Properties predicted by machine learning for real and hypothetical materials (not simulated directly)

Crystal & Symmetry & System & Theory & Remark & Result \\
\hline
orthorhombic TiIn2O5 & Pnma, No. 62 & Rh on the In site (Rh_In), Δμ at the growth limit of lowest defect ΔHf & ML-r2SCAN with HSE06 band edges & further charges may be stable & midgap formation energy 0.6 eV \\
hilgardite-type Eu2B5O9Cl & - & - & ML-HSE06 & - & electronic contribution to the dielectric constant 2.9 \\